P4/mmm FePt(001) on Cmcm La3TaO7(100) was studied in ML-r2SCAN+rVV10 (remark: this method failed a lab check), where its work of separation equals 1.2 J/m². Within ML-hybrid DFT (HSE06), a substitutional Al impurity at the Mg site in MgZnSn2As4 in No. 82 (remark: further charges may be stable) is found to have a donor level (0/+) above Ev of 1.0 eV.